Estimates for ideal, clean interfaces

According to ML-r²SCAN+rVV10, tetragonal Hf3Si2(100)/tetragonal tungsten disilicide (001) has a separation work of 3.74 J/m^2. According to ML-r²SCAN+rVV10, t-ZrO2(101)/ε-GaSe(0001) has a separation work of 0.48 J/m^2. According to ML-r²SCAN+rVV10, rhombohedral HgIn(10-14)/CsCl-type ErMg(100) has a separation work of 2.58 J/m^2. According to ML-r²SCAN+rVV10, ruthenium aluminide (110) on top of tantalum monoboride (101) (remark: this method has passed no lab check, and failed one on pairs that react) has an ideal work of separation (W_sep) of 4.1 J/m^2. According to ML-r²SCAN+rVV10, Nb(110) on Sb2O3(100) (valentinite structure) (remark: this method failed a lab check: a work of adhesion's change between two substrates) has an ideal work of separation (W_sep) of 0.81 J/m^2. At the ML-r²SCAN+rVV10 level, monoclinic vanadium pentoxide (001)/hexagonal CaAgAs(0001) shows a separation work of 1.56 J/m^2. At the ML-r²SCAN+rVV10 level, face-centered cubic palladium(110)/hexagonal strontium(10-11) shows a separation work of 3.17 J/m^2. At the ML-r²SCAN+rVV10 level, P6322 Ni3N(0001) on P63/mmc Lu(0001) shows a separation work of 5.51 J/m^2. According to ML-r²SCAN+rVV10, P63/mmc ScTe(10-10) on Fm-3m Fe3Si(111) has a separation work of 1.54 J/m^2. At the ML-r²SCAN+rVV10 level, tantalum nitride (10-10) [P-6m2]/orthorhombic strontium zinc oxide (100) (remark: this method failed a lab check: work of separation) shows a separation work of 1.05 J/m^2. According to ML-r²SCAN+rVV10, P42/mnm ZnF2(100) on P212121 ZnO2H2(001) has a separation work of 1.21 J/m^2. At the ML-r²SCAN+rVV10 level, I4/mmm NbPd3(001) on F-43m GaSb(100) (remark: this method failed a lab check: work of separation) shows a separation work of 2.77 J/m^2. At the ML-r²SCAN+rVV10 level, Pnma Cs2S(001) on R-3 CaSnO3(10-14) shows a separation work of 0.79 J/m^2. According to ML-r²SCAN+rVV10, P213 PtAl(110) on Pnma FeB(110) has a separation work of 2.74 J/m^2. According to ML-r²SCAN+rVV10, hexagonal vanadium aluminum carbide (0001)/tetragonal KAgO(101) (remark: this method failed a lab check: work of separation) has a separation work of 2.56 J/m^2. At the ML-r²SCAN+rVV10 level, hexagonal dysprosium(10-11)/cubic cobalt disilicide (111) shows a separation work of 3.61 J/m^2. At the ML-r²SCAN+rVV10 level, cubic tantalum nitride (100)/α-Tl(10-11) shows a separation work of 1.06 J/m^2. At the ML-r²SCAN+rVV10 level, orthorhombic dimolybdenum carbide (010)/L12 ThRh3(111) shows a separation work of 4.34 J/m^2. At the ML-r²SCAN+rVV10 level, cubic vanadium dihydride (110)/B3 beryllium telluride (110) (remark: this method failed a lab check: work of separation) shows a separation work of 1.2 J/m^2. According to ML-r²SCAN+rVV10, tetragonal magnesium fluoride (100)/trigonal SrMg2Sb2(10-11) has a separation work of 0.46 J/m^2. According to ML-r²SCAN+rVV10, Cu3Au(111) on top of TiAl-terminated Ti3AlN(111) (remark: this method has passed no lab check, and failed one on pairs that react) has an ideal work of separation (W_sep) of 3.56 J/m^2. At the ML-r²SCAN+rVV10 level, cubic Laves phase YRh2(100)/tetragonal tungsten disilicide (110) shows a separation work of 3.75 J/m^2. At the ML-r²SCAN+rVV10 level, hexagonal dysprosium(0001)/α-Al(111) shows a separation work of 2.48 J/m^2. At the ML-r²SCAN+rVV10 level, rhombohedral barium titanate (11-20)/double perovskite tricalcium tungstate (10-1) shows a separation work of 2.3 J/m^2. According to ML-r²SCAN+rVV10, trigonal tantalum hemicarbide (01-11)/hexagonal zirconium diboride (11-20) has a separation work of 4.52 J/m^2. At the ML-r²SCAN+rVV10 level, face-centered cubic silver(111)/cubic zirconium dodecaboride (111) shows a separation work of 2.46 J/m^2. According to ML-r²SCAN+rVV10, I4/m Ta4N5(001) on R-3m B(01-12) (remark: this method failed a lab check: work of separation) has a separation work of 3 J/m^2. According to ML-r²SCAN+rVV10, rhombohedral Ba3W2O9(01-12)/orthorhombic dicalcium silicide (011) has a separation work of 0.94 J/m^2. At the ML-r²SCAN+rVV10 level, orthorhombic silver selenate (011)/cubic rubidium auride (100) shows a separation work of 0.8 J/m^2. At the ML-r²SCAN+rVV10 level, NaCl-type protactinium nitride (111)/trigonal SrMg2N2(0001) (remark: this method failed a lab check: work of separation) shows a separation work of 2.17 J/m^2. At the ML-r²SCAN+rVV10 level, hexagonal ruthenium(10-11)/orthorhombic Y3TaO7(110) (remark: this method failed a lab check: work of separation) shows a separation work of 1.97 J/m^2. At the ML-r²SCAN+rVV10 level, NaCl-type erbium arsenide (100)/monoclinic neodymium disulfide (010) (remark: this method failed a lab check: work of separation) shows a separation work of 0.88 J/m^2.